Machine-learning estimates, not calculations

ML-predicted HSE06 run on corundum (Al2O3), Cu atom at an interstitial site beside a Lu_Al substitution (remark: shallow levels aren't counted) finished: +3/+2 ionization level above the VBM = 0.82 eV
ML-estimated r2SCAN run on ZrO2, interstitial Ru atoms [+2], tetragonal finished: energy barrier for diffusion (excluding formation) = 2.56 eV
estimated HSE06 run on polar orthorhombic HfO2, B on Hf's site next to P on O's site (remark: shallow levels aren't counted) finished: ε(-2/-4) referenced to the valence band edge = 5.79 eV
ML-estimated HSE06 run on 4H-SiC, N_Si-P_C pair finished: binding energy (positive if they attract) (N_Si(0) + P_C(+1) → N_Si–P_C(+1)) = 1.3 eV
ML-predicted HSE06 run on alpha-quartz SiO2 [P3221], complex of a F atom occupying an O site and Na on the Si site finished: neutral-state association energy = 7.05 eV
estimated HSE06 run on Ga2O3 [C2/m], Re migration by the interstitial mechanism, β-phase, charge +4 finished: rate-limiting migration barrier = 1.61 eV